These calculated values have been blurred a little, so none is exact

At the approximate r2SCAN level, Rh-site Ni with an adjacent Rh vacancy in Rh (fcc) shows a migration enthalpy (in all three dimensions) of 1.19 eV.